1. amorphous P21.6K9.3Zr3.4O65.6: ML-DFT-r2SCAN (remark: a learned potential made the glass) εs 6.59